# Estimates from a network trained on simulations for possibly hypothetical materials

CaSn0.5Ti0.5O3/Y0.5Bi0.5GaO3 on NdScO3(001) was studied in an ML model of a dielectric-dependent hybrid + spin-orbit coupling (remark: this method failed a lab check), where its Ec(Y0.5Bi0.5GaO3) - Ec(CaSn0.5Ti0.5O3) equals 0.41 eV.
Within ML-r2SCAN+rVV10 with HSE06 band edges, tetragonal titanium trialuminide (112) on top of cubic gallium antimonide (110), lattice match 2 (remark: this method failed a lab check) is found to have a Schottky barrier height for electrons of 0.43 eV.
Fm-3m NbN(100) on P4/nbm BaAl2Te4(100) was studied in ML-r2SCAN+rVV10 with HSE06 band edges (remark: this method failed a lab check), where its Schottky barrier height for electrons equals 0.03 eV.
Within ML-HSE, a N-site vacancy (V_N) in CsTaWN4 (No. 147) (remark: further charges may be stable) is found to have a (+/0) CTL above the VBM of 2.40 eV.
The (100) surface plane of ZrS2 (No. 227) was studied in ML-RPBE, where its E_ads(H) from RPBE equals 0.17 eV.
the β-(AlxGa1−x)2O3 (x = 0.75)/β-(AlxGa1−x)2O3 (x = 0.375) interface, pseudomorphic on β-Ga2O3(010) was studied in an ML model of a dielectric-dependent hybrid + spin-orbit coupling (remark: this method failed a lab check), where its Ec(β-Al0.75Ga1.25O3) - Ec(β-Al1.5Ga0.5O3) equals -0.69 eV.
Within ML-r²SCAN, CdIr2Se4 (No. 227) is found to have an electron effective mass m* of 0.33 m_0.
Within ML-r²SCAN, FrBO2 (No. 216) is found to have a static εr of 7.6.